Ag$_2$Zr(TeO$_3$)$_2$F$_2$ (021) surface in Cmce, #64, from the bulk band edges; ML-HSE06 hybrid DFT; ionization potential 6.41 eV
ReMo$_{5}$LuSe$_{2}$S$_{6}$ in P-1, temperature: 300 K; ML-r²SCAN+rVV10; k$_L$ (no isotope scattering) 1.91 W/m-K